Estimates, from a fitted model

Columns: ML-estimated Debye temperature [kelvins]; ML-estimated coefficient of thermal expansion [10⁻⁶/K]
BBaInO<sub>4</sub>, 340 9.7
Cu<sub>0.96</sub>Au<sub>0.04</sub>, 331 16.1
F-43m ZrRhSi, 390 9.0
TaHfSnCo, 288 8.7
MnNbS<sub>2</sub>, 353 11.7
Ta<sub>0.16</sub>Ir<sub>0.84</sub>, 385 6.2
FeRh2S4, 332 9.5
Lu<sub>2</sub>InCl<sub>2</sub>, 197 18.3
Ba<sub>2</sub>Y(CoO<sub>2</sub>)<sub>4</sub>, 354 11.4
Li<sub>0.3</sub>TaSe<sub>0.02</sub>S<sub>1.98</sub>, 258 13.4
Mo<sub>16</sub>S<sub>44</sub>Y, 270 13.1
SmNi2Pd, 285 12.7
SrRu2Bi2, 176 15.4
P4/mbm Dy<sub>1.88</sub>Er<sub>0.12</sub>Co<sub>1.94</sub>Cd, 234 12.0
Na<sub>3</sub>V<sub>3</sub>Zn<sub>3</sub>Ge<sub>2</sub>O<sub>16</sub>, 441 11.5
Im-3m ZrTiTe, 286 11.3